Surrogate-model predictions

With ML-estimated r²SCAN+rVV10, we obtain for a Pb(001)/Mo2N(101) stack (remark: this method has passed no lab check, and failed one on pairs that react) a work of separation W_sep of 1.67 J/m^2.